Surrogate-model predictions:

Task: estimate the ML-DFT (r2SCAN) result for Au2GeBi (#6).
Answer: plasma frequency 7.1 eV

Task: estimate the ML-r²SCAN+U result for AgMgF6 (P21/c) (remark: without LO-TO splitting).
Answer: highest zone-center phonon 599 cm⁻¹

Task: estimate the ML-r²SCAN with HSE06 band edges result for NiAl/AlGaN2(0001) (remark: this method failed a lab check).
Answer: electron barrier 1.7 eV

Q: What does ML-r²SCAN+D4 give for the (0001) face of CsLuSi4Te10 (#166)?
A: The ionization energy is 4.2 eV.